# Properties predicted by machine learning for real and hypothetical materials

Calculations on CaLa2O4 [I-42d, tetragonal] with ML-PBE0 yield a clamped-ion dielectric permittivity ε(∞) of 4.12.
Calculations on KNaNbOF5 [Pna21, orthorhombic] with ML-DFT-r2SCAN yield a clamped-ion dielectric permittivity ε(∞) of 2.13.